We used a machine-learned model to estimate what the named method would give for every value below; these are not calculations or measurements. Some random noise has been added.

Method: surrogate DFT (r2SCAN); property: relaxed work of adhesion; structure: the interface between Ga(010) and 4H-type SiC(11-20) containing S at 1.38 monolayer coverage (remark: not checked against measurements); value: 1.0 J/m^2.
With exchange and correlation described by surrogate hybrid DFT (HSE06), the sequential binding energy (energy with which the preformed neutral cluster holds one further neutral interstitial) for the F_i defect attached to the dopant-decorated vacancy Si3V in germanium is 2.3 eV.
For a system consisting of F on S's site next to interstitial Na in 2H-WS2 (P63/mmc), the surrogate hybrid DFT (HSE06) complex binding energy (neutral pair from neutral constituents, energy released on pairing) is about 1.0 eV.
In the case of the W-Ta pair (W_{i}–Ta_{i}) in cubic yttrium sesquioxide (Ia-3, No. 206), the binding energy (positive if they attract) (between neutral defects) from surrogate hybrid DFT (HSE06) is 1.12 eV.
What does surrogate hybrid DFT (HSE06) give for the complex binding energy (sum of the two neutral formation energies minus that of the neutral pair) of C substituting for Se directly beside an adsorbed Zn atom in single-layer MoSe2? 2.2 eV.
If you need the best-site segregation energy for the In-on-Si substitution where MnSi meets SiGe(001) (remark: an idealized interface), surrogate DFT (r2SCAN) gives -1.01 eV.
If you need the dopant segregation energy (positive if the dopant prefers the semiconductor interior to every interface site) for N at a site normally held by Si at the interface between TaSn2 (relaxed from COD 1527604) and SiGe(001) (remark: an idealized interface), surrogate DFT (r2SCAN) gives -1.7 eV.
Applied to the Bi(0001)/Nb2O5(111) interface after the addition of O impurities at 2.0e14 cm⁻² (remark: not checked against measurements), surrogate DFT (r2SCAN) gives the relaxed work of separation (cost per unit area of detaching the film, with the impurity on the more favourable face) as 0.13 J/m^2.
Our surrogate DFT (r2SCAN) estimate of the dopant segregation energy for Te on the Si sublattice placed at the HfIr3-on-SiGe(110) interface (remark: an idealized interface) is -2.3 eV.
For the relaxed work of separation (cost per unit area of detaching the film, with the impurity on the more favourable face) for the Pt(111)/B-ended ReB2(0001) boundary decorated with F at 7.9 atoms per nm² (remark: not checked against measurements), the surrogate DFT (r2SCAN) value is 0.6 J/m^2.
Applied to a vacancy of Cu next to Sr on Cu's site in Cu2O (Pn-3m), surrogate hybrid DFT (HSE06) gives the pair binding energy (energy cost of separating the pair) for neutral defects as 2.7 eV.
This section concerns an interface holding 8.6 atoms of Cl per square nanometre between Pb(001) and TaN-ended ε-TaN-type TaN(11-21) (remark: this method has passed no lab check, and failed one on pairs that react), whose relaxed work of separation in surrogate r2SCAN+rVV10 is 0.6 J/m^2.
If surrogate DFT (r2SCAN) is used for the Pt interstitial at an interface site in the Sc2Pt/Si(001) stack (remark: an idealized interface), the resulting segregation energy (minimum dopant energy over interface sites minus its energy within the semiconductor) is about -3.1 eV.
